However they are worded, all statements below give machine-learned estimates of the named method's results, not calculations or measurements. Some random noise has been added.

The predicted work of separation after relaxation for the interface between Ta(110) and baddeleyite-type HfO2(001) containing O impurities at 7.6e14 cm⁻² (remark: not checked against measurements), using ML-predicted r2SCAN, is 1.69 J/m².
The ML-predicted r2SCAN prediction for the work of adhesion (energy per area to part the interface into relaxed surfaces, leaving the impurity where the energy is lower) of Al-ended γ-LiAlO2-type LiAlO2(101) coated with Fe(110), with N at 7.2 atoms per nm² at the boundary (remark: not checked against measurements) is 1.18 J/m².
The relaxed work of separation for Cu(111) on X1 oxyorthosilicate-type La2SiO5(100) with 4.8 atoms of Mn per square nanometre where the two meet (remark: this method failed a lab check: a work of adhesion's change between two substrates), according to ML-predicted r2SCAN+rVV10, is about 1.50 J/m2.
Using ML-predicted r2SCAN, we find that the relaxed work of separation (impurity left on the energetically preferred surface) for an interface holding 7.5 atoms of Mg per square nanometre between Sb(0001) and S-ended 211 MAX-type Ti2SC(0001) (remark: not checked against measurements) is 1.0 J/m².
The interfacial work of separation obtained with ML-predicted r2SCAN+rVV10 for Sn(100)/TaC(001) (rock salt structure) with 2/3 ML of Cl between film and substrate (remark: this method has passed no lab check, and failed one on pairs that react) is 0.6 J/m².
As for a film of Ir(111) on RuO2(110) (rutile structure) with N at a coverage of 0.92 ML at the interface (remark: not checked against measurements), the relaxed separation work with ML-predicted r2SCAN comes out at about 0.1 J/m2.
Result for an interface holding N at an areal density of 6.5 nm^-2 between Pd(001) and W-ended CuAl2-type W2B(001) (remark: this method has passed no lab check, and failed one on pairs that react), ML-predicted r2SCAN+rVV10 level, relaxed separation energy per unit area: 3.1 J/m².
As for TiN(001)/NiGe(210) (MnP structure) with N at 0.29 monolayer coverage between film and substrate (remark: this method has passed no lab check, and failed one on pairs that react), the relaxed adhesion energy (work per area to split the interface, minimized over which surface keeps the impurity) with ML-predicted r2SCAN+rVV10 comes out at 2.0 J/m2.
Question: For the Mo(110)/FeSi-type CoSi(110) stack with N at a coverage of 0.42 ML between the layers (remark: not checked against measurements), what is the relaxed work of separation (impurity left on the energetically preferred surface) in ML-predicted r2SCAN? Answer: about 2.27 J/m2.
The relaxed work of separation (cost per unit area of detaching the film, with the impurity on the more favourable face) obtained with ML-predicted r2SCAN for the Ta(110)-on-Fe2P-type Pd2Si(10-11) interface carrying B at an areal density of 3.5 nm^-2 (remark: not checked against measurements) is 3.2 J/m².
If you need the separation energy per unit area (after relaxation, impurity kept on the side that minimizes the energy) for the Rh(111)/KBr(001) (rock salt structure) interface after the addition of 4.1e14 N atoms per square centimetre (remark: not checked against measurements), ML-predicted r2SCAN gives 0.1 J/m².
The table lists the ML-predicted r2SCAN work of separation after relaxation for Au(001) on RuSi(110) (caesium chloride structure) with 1.3e15 H atoms per square centimetre trapped beneath the film (remark: not checked against measurements) as 0.86 J/m2.
The ML-predicted r2SCAN+rVV10 data give the work of separation after relaxation for CuZn(110) on HfO2(111) (baddeleyite structure) with 4.1 atoms of Cl per square nanometre between them (remark: this method failed a lab check: a work of adhesion's change between two substrates) as 0.6 J/m2.
The predicted relaxed film-substrate work of separation for zircon-type YVO4(100) coated with Au(111), with P impurities at 1.2e15 cm⁻² at the boundary (remark: this method failed a lab check: a work of adhesion's change between two substrates), using ML-predicted r2SCAN+rVV10, is about 0.3 J/m².
According to ML-predicted r2SCAN, the work of separation (relaxed, with the impurity staying on whichever surface gives the lower energy) for an interface holding 1.3e15 B atoms per square centimetre between Os(0001) and delafossite-type PdCoO2(01-12) (remark: not checked against measurements) equals about 2.6 J/m2.
[ML-predicted r2SCAN+rVV10] The relaxed film-substrate work of separation for Al(111) deposited over 0.22 ML of H on ε-TaN-type TaN(11-20) (remark: this method has passed no lab check, and failed one on pairs that react) is 1.7 J/m2.
In ML-predicted r2SCAN, the impurity-modified work of separation associated with an interface holding O at 0.56 monolayer coverage between Cu3Au(111) and IrO2(101) (rutile structure) (remark: not checked against measurements) is 1.8 J/m2.
